Estimates, from a fitted model

For each compound: ML-estimated formation enthalpy [eV per atom]; ML-estimated Young's modulus [gigapascals]; ML-estimated thermal conductivity λ [W/(cm K)]; ML-estimated α_L [10⁻⁶/K]; ML-estimated volume modulus [GPa]
HfGd0.799Y0.141: -0.10, 84, 0.110, 9, 61
NaAlGa3Si2As7: -0.38, 82, 0.0322, 8, 65
Zn0.73Cd0.27O: -1.64, 96, 0.128, 4.0, 129
CdNa: -0.09, 19.9, 0.385, 44, 20.0
AlBH: -0.06, 129, 0.387, 12, 81
F7Rb2Ta: -3.37, 25.3, 0.0106, 29, 18.5
LiTlTe2: -0.52, 23.3, 0.0093, 19, 25.1
Cu2NaN2: 0.13, 91, 0.118, 24, 69